Surrogate-model predictions

crystal; functional; remark; ideal work of separation [J/m²]
fcc Au(100)/chalcopyrite-type CuPN₂(101) interface; ML-predicted r2SCAN+rVV10; this method failed a lab check: work of separation; 2.01
Fd-3m SrPd2(111) on R-3c NdAlO3(10-11); ML-predicted r2SCAN+rVV10; this method failed a lab check: work of separation; 1.44
I4/mcm Hf2Si(101) on R-3m RbSmO2(10-14); ML-predicted r2SCAN+rVV10; this method failed a lab check: work of separation; 1.34
cubic HfO₂(111)/rhombohedral RbYS₂(10-14) interface; ML-predicted r2SCAN+rVV10; -; 0.83